Output of a DFT surrogate for known or invented materials (not simulated directly).

rhombohedral FrBiO3 (R-3) was studied in ML-r²SCAN, where its electron effective mass m* equals 0.44 m0.